Crystal & Functional & Mass per unit volume [g/cc] \\
\hline
(Al2O3)0.388(SiO2)0.45(Y2O3)0.163 glass & an ML model of a learned potential & 3.24 \\
amorphous Ge26As22Te52 & an ML model of a learned potential & 5.18 \\